# Surrogate-model predictions for real and hypothetical materials

Formula  Space group  Method  Largest squared electromechanical coupling factor for thickness-shear vibration [%]
CuHfO3  R3c  ML-r2SCAN+U and HSE06  3.0
AgBaErS3  P3221  ML-r2SCAN+rVV10 and r2SCAN  0.5